Estimated by a model fitted to DFT

Crystal, Functional, Remark, Work of separation [J/m^2]
Y5Si3 (0001) on top of ZnTiO3 (0001), ML-r²SCAN+rVV10, this method failed a lab check: work of separation, 2.51